Surrogate-model predictions

rock-salt MgO, B at a site normally held by Mg with P substituting for O as its nearest neighbour by ML-estimated HSE06 → binding energy (positive if they attract) (B_Mg(-1) + P_O(-1) → B_Mg–P_O(-2)) 2.01 eV
baddeleyite-type HfO2, Hf monovacancy adjacent to La at a site normally held by Hf by ML-estimated HSE06 (remark: shallow levels aren't counted) → thermodynamic -1/-3 level above the valence band 2.14 eV